Estimated by a model fitted to DFT

Within estimated r²SCAN+rVV10, Mo3B2(100) on Ni3P(110) is found to have a work of separation W_sep of 4.2 J/m2. AuSn(10-11) on SnS(100) was studied in estimated r²SCAN+rVV10 (remark: this method failed a lab check: work of separation), where its work of separation W_sep equals 0.6 J/m2. hexagonal ZnS(0001)B on CdCl2(0001) was studied in estimated r²SCAN+rVV10, where its work of separation W_sep equals 0.2 J/m2. Y2C(0001) on CoSi2(110) was studied in estimated r²SCAN+rVV10, where its work of separation W_sep equals 3.2 J/m2.